# Machine-learning estimates for materials that may not exist (not calculations)

Calculations on K2CaTa2O5(SrO3) (P2/c) with ML-r2SCAN yield a m_e* of 1.02 mₑ.

Calculations on Ba₃O₂Te (I4/mmm) with ML-r2SCAN yield a m_e* of 0.46 mₑ.

Calculations on Ca5Ag2F12 (C2/m) with ML-r2SCAN yield a m_e* of 0.74 mₑ.

Calculations on LiV₂SbOF₁₄ (P1) with ML-r2SCAN+U yield a m_e* of 31 mₑ.